## VSiTe3 homobilayer
ML-r2SCAN+rVV10 results
remark: this method failed a lab check
work of separation: 0.290 J/m²

## WCu2Se4 homobilayer
ML-r2SCAN+rVV10 results
remark: this method failed a lab check
work of separation: 0.311 J/m²

## SrSbS2F homobilayer
ML-r2SCAN+rVV10 results
remark: this method failed a lab check
work of separation: 0.359 J/m²

## bilayer TaIrTe4
ML-r2SCAN+rVV10 results
remark: this method failed a lab check
work of separation: 0.353 J/m²

## NbPS3 homobilayer
ML-r2SCAN+rVV10 results
remark: this method failed a lab check
work of separation: 0.283 J/m²

## InSiTe3 homobilayer
ML-r2SCAN+rVV10 results
remark: this method failed a lab check
work of separation: 0.260 J/m²

## Cr3Te4 homobilayer
ML-r2SCAN+rVV10 results
remark: this method failed a lab check
work of separation: 0.390 J/m²

## bilayer Ta3SI7
ML-r2SCAN+rVV10 results
remark: this method failed a lab check
work of separation: 0.262 J/m²

## Ni2BiTe2 homobilayer
ML-r2SCAN+rVV10 results
remark: this method failed a lab check
work of separation: 0.443 J/m²

## bilayer 1T-Ta2CSe2
ML-r2SCAN+rVV10 results
remark: this method failed a lab check
work of separation: 0.374 J/m²

## bilayer CrI3 (space group 151)
ML-r2SCAN+rVV10 results
remark: this method failed a lab check
work of separation: 0.212 J/m²

## bilayer SrBr2O4
ML-r2SCAN+rVV10 results
remark: this method failed a lab check
work of separation: 0.370 J/m²

## MgCl2 homobilayer
ML-r2SCAN+rVV10 results
remark: this method failed a lab check
work of separation: 0.168 J/m²

## CaHBr homobilayer
ML-r2SCAN+rVV10 results
remark: this method failed a lab check
work of separation: 0.278 J/m²

## SiP2S6 homobilayer
ML-r2SCAN+rVV10 results
remark: this method failed a lab check
work of separation: 0.259 J/m²

## TaTe4I homobilayer
ML-r2SCAN+rVV10 results
remark: this method failed a lab check
work of separation: 0.289 J/m²

## CrPSe3 homobilayer
ML-r2SCAN+rVV10 results
remark: this method failed a lab check
work of separation: 0.287 J/m²

## bilayer SrCl2
ML-r2SCAN+rVV10 results
remark: this method failed a lab check
work of separation: 0.266 J/m²

## ZrRuS4 homobilayer
ML-r2SCAN+rVV10 results
remark: this method failed a lab check
work of separation: 0.329 J/m²

## Fe3S4 homobilayer
ML-r2SCAN+rVV10 results
remark: this method failed a lab check
work of separation: 0.381 J/m²

## NaRe2O4F7 homobilayer
ML-r2SCAN+rVV10 results
remark: this method failed a lab check
work of separation: 0.291 J/m²

## ZnI2 homobilayer
ML-r2SCAN+rVV10 results
remark: this method failed a lab check
work of separation: 0.189 J/m²

## bilayer AgBiP2Se6
ML-r2SCAN+rVV10 results
remark: this method failed a lab check
work of separation: 0.262 J/m²

## RhMnTe4 homobilayer
ML-r2SCAN+rVV10 results
remark: this method failed a lab check
work of separation: 0.531 J/m²

## NbOsSe4 homobilayer
ML-r2SCAN+rVV10 results
remark: this method failed a lab check
work of separation: 0.366 J/m²

## bilayer P2Te3 (space group 2)
ML-r2SCAN+rVV10 results
remark: this method failed a lab check
work of separation: 0.329 J/m²

## Ti2PTe2 homobilayer
ML-r2SCAN+rVV10 results
remark: this method failed a lab check
work of separation: 0.371 J/m²

## Al2S3 homobilayer
ML-r2SCAN+rVV10 results
remark: this method failed a lab check
work of separation: 0.322 J/m²

## HfPO3F homobilayer
ML-r2SCAN+rVV10 results
remark: this method failed a lab check
work of separation: 0.389 J/m²

## MgTe homobilayer
ML-r2SCAN+rVV10 results
remark: this method failed a lab check
work of separation: 0.231 J/m²

## bilayer NiSe3
ML-r2SCAN+rVV10 results
remark: this method failed a lab check
work of separation: 0.446 J/m²

## bilayer VS3
ML-r2SCAN+rVV10 results
remark: this method failed a lab check
work of separation: 0.343 J/m²